Values estimated by a neural network for materials that may not exist (not simulated directly):

With ML-r2SCAN meta-GGA, we obtain for the (10-1) surface of Sm3TaS6 [P21/c] a work function Φ of 4.01 eV.

Calculations on orthorhombic Na2ZnRhF7 [Imma] with ML-r2SCAN meta-GGA yield a predicted energy band gap of 2.05 eV.

With ML-r²SCAN+rVV10 with HSE06 band edges, we obtain for a film of Pm-3n V3Si(100) on Pmn21 Ag3PS4(100) (remark: this method failed a lab check) an Ec − EF at the interface of 1.19 eV.

With ML-r2SCAN meta-GGA, we obtain for a-Si0.6Ca0.29B0.11O0.49N0.77 (remark: a learned potential made the glass) a static dielectric constant ε0 of 9.5.

Calculations on hexagonal MgIn2As2 [P63/mmc] with ML-HSE06 hybrid DFT yield a predicted energy band gap of 0.07 eV.

Calculations on monoclinic C9H15NO7 [P21] with ML-r2SCAN meta-GGA yield a static k value of 4.15.

With ML-r²SCAN with hybrid band edges, we obtain for Ta0.8Be0.2O2.2 on a SiGe3 substrate (remark: a learned potential made the glass; this method failed a lab check) a conduction-band offset (Ta0.8Be0.2O2.2 minus SiGe3) of 1.33 eV.

Calculations on Ba6Al5N [R-3c] with ML-r2SCAN meta-GGA yield a shear modulus of 17.1 GPa.